Surrogate-model predictions:

Within ML-r2SCAN, Cu2In7Pd2Y3 (P-3m1, trigonal) is found to have a ρ(300 K) of 25.9 micro-ohm cm. Within ML-rev-vdW-DF2, CuCdAlS3 (Cm) is found to have a formation enthalpy of -0.76 eV per atom.